Surrogate-model predictions

crystal & system & theory & remark & transition level above valence band (+1/0) [eV] \\
\hline
polar orthorhombic HfO2 & B_Hf-C_O complex & surrogate HSE06 & shallow levels aren't counted & 3.71 \\